A fitted model's guesses for known or invented materials (not simulated directly):

We ran ML-r²SCAN+rVV10 on ZnBe4Se5 [P21] and found that its mean electron mass is 0.45 m_e.
When monolayer MoTe2 on Pt3Sn(111) is calculated with ML-r²SCAN+rVV10 with HSE06 band edges (remark: this method failed a lab check), the electron barrier is 0.67 eV.
We ran ML-r2SCAN on Y5AgSe4 [C2/m] and found that its plasma frequency is 2.65 eV.
When Si3N4(10-10) (P63/m)/AlGa3N4(010) (Cm) [wurtzite (11-20)] is calculated with ML-r²SCAN+rVV10 with HSE06 band edges, the valence offset (film less substrate) is 0.11 eV.
When W on Ta's site in Ba4Ta2O9 [P63/m] is calculated with ML-HSE06 (remark: further charges may be stable), the transition level above valence band (+1/0) is 4.08 eV.
When the (100) surface of YNi2 [Fd-3m] is calculated with ML-r2SCAN, the adsorption energy of N by r2SCAN is -1.67 eV.
We ran ML-r2SCAN on Ni24Co5 (1 1 1) [I-43m] and found that its surface energy is 2.18 J/m2.
When GaInAs2 (0 0 1) [P-4m2] is calculated with an ML model of the study of adsorption in HSE06+D4 (starting from r²SCAN's structures), the adsorption energy of CO by HSE06+D4 is -0.28 eV.